Approximate values from a learned model:

When GaB2MoW2N9 in Cc is calculated with ML-DFT (r2SCAN), the maximum g33 over all directions is 42 mV m/N.
When HgIn4P4Se in R3m is calculated with ML-DFT (r2SCAN), the maximum g33 over all directions is 21 mV m/N.
When Ir1 Sb1 Se1 in P213, cubic is calculated with ML-DFT (r2SCAN), the maximum g33 over all directions is 3 mV m/N.
We ran ML-r2SCAN+rVV10 and r2SCAN on Au1 Sc1 Te2 in R3m, rhombohedral and found that its maximum g33 over all directions is 93 mV m/N.
We ran ML-r2SCAN+rVV10 and PBEsol+U on copper chromium selenophosphate (CuCrP2Se6) in C2, monoclinic and found that its maximum g33 over all directions is 14 mV m/N.
We ran ML-DFT (r2SCAN) on Hg1 Mg2 Te4 Zn1 in I-42m, tetragonal and found that its maximum g33 over all directions is 25 mV m/N.
When AgAlTeSe in Cc is calculated with ML-r2SCAN+rVV10 and r2SCAN, the maximum g33 over all directions is 58 mV m/N.
We ran ML-r2SCAN and HSE06 on O7 Re1 Y3 in C2221, orthorhombic and found that its maximum g33 over all directions is 1 mV m/N.
When La2 O5 Zn2 in R3m, rhombohedral is calculated with ML-DFT (r2SCAN), the maximum g33 over all directions is 20 mV m/N.
When Ag1 Ga1 P2 S6 in C2, monoclinic is calculated with ML-r2SCAN+rVV10 and r2SCAN, the maximum g33 over all directions is 19 mV m/N.
We ran ML-DFT (r2SCAN) on Zn4MnSe4S in Imm2 and found that its maximum g33 over all directions is 10 mV m/N.
When Zr2Pd2CuBi in I-42d is calculated with ML-DFT (r2SCAN), the maximum g33 over all directions is 5 mV m/N.
When Hg1 Mg2 S4 Zn1 in I-42m, tetragonal is calculated with ML-DFT (r2SCAN), the maximum g33 over all directions is 68 mV m/N.
We ran ML-DFT (r2SCAN) on Y2As4O13 in C2221 and found that its maximum g33 over all directions is 5 mV m/N.
When In2 Mg1 S3 Te1 in P1, triclinic is calculated with ML-DFT (r2SCAN), the maximum g33 over all directions is 98 mV m/N.
When Gd1 Se24 Y15 in C2, monoclinic is calculated with ML-r2SCAN and HSE06, the maximum g33 over all directions is 14 mV m/N.
When Na3 Se4 V1 in P-43m, cubic is calculated with ML-r2SCAN+rVV10 and r2SCAN, the maximum g33 over all directions is 282 mV m/N.
We ran ML-PBEsol+U on F8 Fe1 Pd3 in P-6, hexagonal and found that its maximum g33 over all directions is 42 mV m/N.
We ran ML-DFT (r2SCAN) on molybdenum triselenide (MoSe3) in P63, hexagonal and found that its maximum g33 over all directions is 56 mV m/N.
When Ba2 Ca1 S4 Te2 in Imm2, orthorhombic is calculated with ML-DFT (r2SCAN), the maximum g33 over all directions is 87 mV m/N.
When Mg2 N4 Sr1 W1 in Pmn21, orthorhombic is calculated with ML-DFT (r2SCAN), the maximum g33 over all directions is 77 mV m/N.
When Br8 Cu2 Zr1 in I222, orthorhombic is calculated with ML-r2SCAN and HSE06, the maximum g33 over all directions is 34 mV m/N.
When MoS3 in Pc is calculated with ML-r2SCAN+rVV10 and r2SCAN, the maximum g33 over all directions is 43 mV m/N.
When Th3P4 in I-43d is calculated with ML-r2SCAN+rVV10 and r2SCAN, the maximum g33 over all directions is 15 mV m/N.
When Ba3Cr2ZrO9 in C2 is calculated with ML-r2SCAN+U and HSE06, the maximum g33 over all directions is 16 mV m/N.
When In1 O6 Sc3 in Cmc21, orthorhombic is calculated with ML-DFT (r2SCAN), the maximum g33 over all directions is 58 mV m/N.
When Hg1 Mg3 Te4 in Pmn21, orthorhombic is calculated with ML-DFT (r2SCAN), the maximum g33 over all directions is 67 mV m/N.
When Be4SiSe3S3 in Cm is calculated with ML-DFT (r2SCAN), the maximum g33 over all directions is 25 mV m/N.
We ran ML-DFT (r2SCAN) on As1 Ga1 Mg2 N4 in Pmn21, orthorhombic and found that its maximum g33 over all directions is 67 mV m/N.
When Ca2 O1 Te1 in Cmc21, orthorhombic is calculated with ML-DFT (r2SCAN), the maximum g33 over all directions is 137 mV m/N.
We ran ML-DFT (r2SCAN) on Ag1 As1 Cd1 O4 in I-4, tetragonal and found that its maximum g33 over all directions is 191 mV m/N.